crystal; space group; method; result
Co2AuIn2; P4/mbm; ML-DFT-r2SCAN; sunlight absorbed by an opaque piece 42.7 %
Ba2In2O5; Ima2; ML-DFT-r2SCAN; mean sound speed 2.92 km/s
Cs3Cu7Si7Pt2S7; P-1; ML-r²SCAN + spin-orbit coupling; r2SCAN gap with the coupling 1.04 eV
Ba9Mn4In5; I4/mmm; ML-DFT-r2SCAN; lowest plasmon 8.9 eV